Sr0.5Ca0.5TiO3/Ba0.5Sr0.5TiO3 on NaTa0.25Nb0.75O3(001)
functional: an ML model of a dielectric-dependent hybrid + spin-orbit coupling
remark: this method failed a lab check
hole barrier from the first layer into the second: -0.18 eV

β-(Al$_{x}$In$_{1-x}$)$_{2}$O$_{3}$ (x = 0.75)–β-Al$_{1.25}$In$_{0.25}$Ga$_{0.5}$O$_{3}$ heterointerface, (010) orientation, at the in-plane lattice constant of β-Al$_{0.25}$Ga$_{1.75}$O$_{3}$
functional: an ML model of a dielectric-dependent hybrid + spin-orbit coupling
remark: this method failed a lab check
hole barrier from the first layer into the second: -0.09 eV

NaSbO3/Ba0.5Pb0.5HfO3 on SrTiO3(001)
functional: an ML model of a dielectric-dependent hybrid + spin-orbit coupling
remark: this method failed a lab check
hole barrier from the first layer into the second: -1.45 eV

KTaO3/Ba0.5Sr0.5TiO3 on LaAlO3(001)
functional: an ML model of a dielectric-dependent hybrid + spin-orbit coupling
remark: this method failed a lab check
hole barrier from the first layer into the second: -0.58 eV

Ba$_{0.5}$Ca$_{0.5}$Zr$_{0.25}$Sn$_{0.75}$O$_{3}$–SrZrO$_{3}$ heterointerface, (001) orientation, at the in-plane lattice constant of PbZr$_{0.5}$Ti$_{0.5}$O$_{3}$
functional: an ML model of a dielectric-dependent hybrid + spin-orbit coupling
remark: this method failed a lab check
hole barrier from the first layer into the second: -0.19 eV

Ba$_{0.5}$Ca$_{0.5}$Hf$_{0.25}$Sn$_{0.75}$O$_{3}$–PbTiO$_{3}$ heterointerface, (001) orientation, at the in-plane lattice constant of BiInO$_{3}$
functional: an ML model of a dielectric-dependent hybrid + spin-orbit coupling
remark: this method failed a lab check
hole barrier from the first layer into the second: -1.63 eV

β-Ga$_{2}$O$_{3}$–β-(Al$_{x}$In$_{1-x}$)$_{2}$O$_{3}$ (x = 0.75) heterointerface, ($\bar{2}$01) orientation, at the in-plane lattice constant of β-AlGaO$_{3}$
functional: an ML model of a dielectric-dependent hybrid + spin-orbit coupling
remark: this method failed a lab check
hole barrier from the first layer into the second: -0.01 eV

PbTiO3/BaTiO3 on CaHfO3(001)
functional: an ML model of a dielectric-dependent hybrid + spin-orbit coupling
remark: this method failed a lab check
hole barrier from the first layer into the second: 0.88 eV

PbSnO$_{3}$–La$_{x}$Y$_{1-x}$ScO$_{3}$ (x = 0.5) heterointerface, (001) orientation, at the in-plane lattice constant of BaTiO$_{3}$
functional: an ML model of a dielectric-dependent hybrid + spin-orbit coupling
remark: this method failed a lab check
hole barrier from the first layer into the second: 0.51 eV

Sr$_{x}$Pb$_{1-x}$ZrO$_{3}$ (x = 0.5)–NaSbO$_{3}$ heterointerface, (001) orientation, at the in-plane lattice constant of KNbO$_{3}$
functional: an ML model of a dielectric-dependent hybrid + spin-orbit coupling
remark: this method failed a lab check
hole barrier from the first layer into the second: 1.51 eV

CaSnO3/LaScO3 on PrScO3(001)
functional: an ML model of a dielectric-dependent hybrid + spin-orbit coupling
remark: this method failed a lab check
hole barrier from the first layer into the second: -0.77 eV

SrSnO3/YAlO3 on BaTiO3(001)
functional: an ML model of a dielectric-dependent hybrid + spin-orbit coupling
remark: this method failed a lab check
hole barrier from the first layer into the second: -0.62 eV

KTa$_{x}$Nb$_{1-x}$O$_{3}$ (x = 0.25)–BiLuO$_{3}$ heterointerface, (001) orientation, at the in-plane lattice constant of PrScO$_{3}$
functional: an ML model of a dielectric-dependent hybrid + spin-orbit coupling
remark: this method failed a lab check
hole barrier from the first layer into the second: -0.91 eV

Ba$_{x}$Sr$_{1-x}$TiO$_{3}$ (x = 0.5)–Sr$_{x}$Pb$_{1-x}$TiO$_{3}$ (x = 0.5) heterointerface, (001) orientation, at the in-plane lattice constant of SrTiO$_{3}$
functional: an ML model of a dielectric-dependent hybrid + spin-orbit coupling
remark: this method failed a lab check
hole barrier from the first layer into the second: -0.85 eV

β-Al$_{0.25}$In$_{0.5}$Ga$_{1.25}$O$_{3}$–β-AlGaO$_{3}$ heterointerface, (001) orientation, at the in-plane lattice constant of β-Al$_{0.75}$Ga$_{1.25}$O$_{3}$
functional: an ML model of a dielectric-dependent hybrid + spin-orbit coupling
remark: this method failed a lab check
hole barrier from the first layer into the second: 0.40 eV

β-(Al$_{x}$Ga$_{1-x}$)$_{2}$O$_{3}$ (x = 0.75)–β-Al$_{1.25}$In$_{0.5}$Ga$_{0.25}$O$_{3}$ heterointerface, (010) orientation, at the in-plane lattice constant of β-Al$_{0.5}$Ga$_{1.5}$O$_{3}$
functional: an ML model of a dielectric-dependent hybrid + spin-orbit coupling
remark: this method failed a lab check
hole barrier from the first layer into the second: -0.01 eV

PbTiO3/K0.5Na0.5NbO3 on SrTiO3(001)
functional: an ML model of a dielectric-dependent hybrid + spin-orbit coupling
remark: this method failed a lab check
hole barrier from the first layer into the second: 1.16 eV

La0.5Bi0.5ScO3/SrHfO3 on LaLuO3(001)
functional: an ML model of a dielectric-dependent hybrid + spin-orbit coupling
remark: this method failed a lab check
hole barrier from the first layer into the second: 1.01 eV

BiScO$_{3}$–Ba$_{0.5}$Pb$_{0.5}$Sn$_{0.75}$Ge$_{0.25}$O$_{3}$ heterointerface, (001) orientation, at the in-plane lattice constant of SrTiO$_{3}$
functional: an ML model of a dielectric-dependent hybrid + spin-orbit coupling
remark: this method failed a lab check
hole barrier from the first layer into the second: 0.79 eV

PbSnO$_{3}$–BaZrO$_{3}$ heterointerface, (001) orientation, at the in-plane lattice constant of LaIn$_{0.5}$Lu$_{0.5}$O$_{3}$
functional: an ML model of a dielectric-dependent hybrid + spin-orbit coupling
remark: this method failed a lab check
hole barrier from the first layer into the second: 0.70 eV

Ba$_{x}$Ca$_{1-x}$SnO$_{3}$ (x = 0.5)–AgTa$_{x}$Sb$_{1-x}$O$_{3}$ (x = 0.25) heterointerface, (001) orientation, at the in-plane lattice constant of Ba$_{0.5}$Ca$_{0.5}$Hf$_{0.5}$Ti$_{0.5}$O$_{3}$
functional: an ML model of a dielectric-dependent hybrid + spin-orbit coupling
remark: this method failed a lab check
hole barrier from the first layer into the second: -1.15 eV

β-(Al$_{x}$In$_{1-x}$)$_{2}$O$_{3}$ (x = 0.75)–β-Ga$_{2}$O$_{3}$ heterointerface, ($\bar{2}$01) orientation, at the in-plane lattice constant of β-In$_{0.25}$Ga$_{1.75}$O$_{3}$
functional: an ML model of a dielectric-dependent hybrid + spin-orbit coupling
remark: this method failed a lab check
hole barrier from the first layer into the second: -0.14 eV

KTa0.75Nb0.25O3/KTa0.5Nb0.5O3 on PbSnO3(001)
functional: an ML model of a dielectric-dependent hybrid + spin-orbit coupling
remark: this method failed a lab check
hole barrier from the first layer into the second: -0.04 eV

La0.5Bi0.5ScO3/La0.5Bi0.5Al0.25In0.75O3 on GdScO3(001)
functional: an ML model of a dielectric-dependent hybrid + spin-orbit coupling
remark: this method failed a lab check
hole barrier from the first layer into the second: 0.11 eV

β-(In$_{x}$Ga$_{1-x}$)$_{2}$O$_{3}$ (x = 0.125)–β-Al$_{1.25}$In$_{0.5}$Ga$_{0.25}$O$_{3}$ heterointerface, ($\bar{2}$01) orientation, at the in-plane lattice constant of β-Ga$_{2}$O$_{3}$
functional: an ML model of a dielectric-dependent hybrid + spin-orbit coupling
remark: this method failed a lab check
hole barrier from the first layer into the second: 0.05 eV

SrTiO3/CaZr0.5Ge0.5O3 on CaZrO3(001)
functional: an ML model of a dielectric-dependent hybrid + spin-orbit coupling
remark: this method failed a lab check
hole barrier from the first layer into the second: 0.83 eV

Sr$_{x}$Pb$_{1-x}$HfO$_{3}$ (x = 0.5)–YInO$_{3}$ heterointerface, (001) orientation, at the in-plane lattice constant of Sr$_{0.5}$Pb$_{0.5}$HfO$_{3}$
functional: an ML model of a dielectric-dependent hybrid + spin-orbit coupling
remark: this method failed a lab check
hole barrier from the first layer into the second: 0.56 eV

YScO$_{3}$–KTa$_{x}$Sb$_{1-x}$O$_{3}$ (x = 0.25) heterointerface, (001) orientation, at the in-plane lattice constant of KTa$_{0.5}$Sb$_{0.5}$O$_{3}$
functional: an ML model of a dielectric-dependent hybrid + spin-orbit coupling
remark: this method failed a lab check
hole barrier from the first layer into the second: 0.51 eV

β-(In$_{x}$Ga$_{1-x}$)$_{2}$O$_{3}$ (x = 0.25)–β-(Al$_{x}$Ga$_{1-x}$)$_{2}$O$_{3}$ (x = 0.625) heterointerface, ($\bar{2}$01) orientation, at the in-plane lattice constant of β-Al$_{0.5}$Ga$_{1.5}$O$_{3}$
functional: an ML model of a dielectric-dependent hybrid + spin-orbit coupling
remark: this method failed a lab check
hole barrier from the first layer into the second: 0.65 eV

KTa0.5Sb0.5O3/YSc0.25In0.75O3 on LaAlO3(001)
functional: an ML model of a dielectric-dependent hybrid + spin-orbit coupling
remark: this method failed a lab check
hole barrier from the first layer into the second: -0.80 eV

β-Al$_{0.75}$In$_{0.5}$Ga$_{0.75}$O$_{3}$–β-AlIn$_{x}$Ga$_{1-x}$O$_{3}$ (x = 0.5) heterointerface, (001) orientation, at the in-plane lattice constant of β-Al$_{0.5}$In$_{0.25}$Ga$_{1.25}$O$_{3}$
functional: an ML model of a dielectric-dependent hybrid + spin-orbit coupling
remark: this method failed a lab check
hole barrier from the first layer into the second: 0.08 eV

β-Al$_{0.5}$In$_{0.25}$Ga$_{1.25}$O$_{3}$–β-AlGaO$_{3}$ heterointerface, (010) orientation, at the in-plane lattice constant of β-AlGaO$_{3}$
functional: an ML model of a dielectric-dependent hybrid + spin-orbit coupling
remark: this method failed a lab check
hole barrier from the first layer into the second: 0.17 eV